Neural-network predictions for known or invented materials (not first-principles results)

| crystal | functional | remark | conduction band step from the first layer to the second layer [eV] |
|---|---|---|---|
| β-AlGaO3/β-Al1.5Ga0.5O3 on β-Ga2O3(001) | an ML model of a dielectric-dependent hybrid with spin–orbit coupling | this method failed a lab check | 0.37 |
| La0.5Bi0.5Ga0.5Sc0.5O3/CaSnO3 on LaInO3(001) | an ML model of a dielectric-dependent hybrid with spin–orbit coupling | this method failed a lab check | -0.81 |
| interface of PbSnO<sub>3</sub> with Ba<sub>x</sub>Pb<sub>1−x</sub>SnO<sub>3</sub> (x = 0.5) grown on SrTiO<sub>3</sub>(001) | an ML model of a dielectric-dependent hybrid with spin–orbit coupling | this method failed a lab check | -0.38 |
| interface of K<sub>x</sub>Na<sub>1−x</sub>TaO<sub>3</sub> (x = 0.5) with KTa<sub>x</sub>Sb<sub>1−x</sub>O<sub>3</sub> (x = 0.25) grown on La<sub>0.5</sub>Bi<sub>0.5</sub>InO<sub>3</sub>(001) | an ML model of a dielectric-dependent hybrid with spin–orbit coupling | this method failed a lab check | -1.40 |
| LaScO3/Ba0.5Ca0.5SnO3 on NdScO3(001) | an ML model of a dielectric-dependent hybrid with spin–orbit coupling | this method failed a lab check | -2.88 |
| interface of Na<sub>x</sub>Ag<sub>1−x</sub>TaO<sub>3</sub> (x = 0.5) with Ba<sub>x</sub>Pb<sub>1−x</sub>TiO<sub>3</sub> (x = 0.5) grown on LaSc<sub>0.25</sub>In<sub>0.75</sub>O<sub>3</sub>(001) | an ML model of a dielectric-dependent hybrid with spin–orbit coupling | this method failed a lab check | -0.49 |
| interface of PbHf<sub>x</sub>Sn<sub>1−x</sub>O<sub>3</sub> (x = 0.25) with BaHf<sub>x</sub>Ti<sub>1−x</sub>O<sub>3</sub> (x = 0.75) grown on SrTiO<sub>3</sub>(001) | an ML model of a dielectric-dependent hybrid with spin–orbit coupling | this method failed a lab check | 0.29 |
| interface of Ba<sub>0.5</sub>Pb<sub>0.5</sub>Hf<sub>0.75</sub>Ti<sub>0.25</sub>O<sub>3</sub> with KNbO<sub>3</sub> grown on LaLuO<sub>3</sub>(001) | an ML model of a dielectric-dependent hybrid with spin–orbit coupling | this method failed a lab check | -1.36 |
| interface of β-Ga<sub>2</sub>O<sub>3</sub> with β-AlGaO<sub>3</sub> grown on β-AlIn<sub>0.5</sub>Ga<sub>0.5</sub>O<sub>3</sub>(010) | an ML model of a dielectric-dependent hybrid with spin–orbit coupling | this method failed a lab check | 1.04 |
| La0.5Y0.5LuO3/SrSnO3 on K0.5Ag0.5Ta0.75Sb0.25O3(001) | an ML model of a dielectric-dependent hybrid with spin–orbit coupling | this method failed a lab check | -3.22 |
| K0.5Na0.5Ta0.5Sb0.5O3/KTa0.75Nb0.25O3 on Ba0.5Ca0.5Sn0.75Ti0.25O3(001) | an ML model of a dielectric-dependent hybrid with spin–orbit coupling | this method failed a lab check | -1.19 |
| NaTa0.25Nb0.75O3/KTa0.75Nb0.25O3 on KTaO3(001) | an ML model of a dielectric-dependent hybrid with spin–orbit coupling | this method failed a lab check | 0.07 |
| interface of KTaO<sub>3</sub> with SrZrO<sub>3</sub> grown on Ba<sub>0.5</sub>Pb<sub>0.5</sub>TiO<sub>3</sub>(001) | an ML model of a dielectric-dependent hybrid with spin–orbit coupling | this method failed a lab check | 1.90 |
| interface of β-Al<sub>0.5</sub>In<sub>0.25</sub>Ga<sub>1.25</sub>O<sub>3</sub> with β-AlGaO<sub>3</sub> grown on β-Al<sub>0.75</sub>Ga<sub>1.25</sub>O<sub>3</sub>(−201) | an ML model of a dielectric-dependent hybrid with spin–orbit coupling | this method failed a lab check | 0.63 |
| interface of SrHfO<sub>3</sub> with BaTiO<sub>3</sub> grown on SrZr<sub>0.75</sub>Sn<sub>0.25</sub>O<sub>3</sub>(001) | an ML model of a dielectric-dependent hybrid with spin–orbit coupling | this method failed a lab check | -2.44 |
| interface of β-(Al<sub>x</sub>Ga<sub>1−x</sub>)<sub>2</sub>O<sub>3</sub> (x = 0.75) with β-Al<sub>0.25</sub>In<sub>0.5</sub>Ga<sub>1.25</sub>O<sub>3</sub> grown on β-Ga<sub>2</sub>O<sub>3</sub>(−201) | an ML model of a dielectric-dependent hybrid with spin–orbit coupling | this method failed a lab check | -1.27 |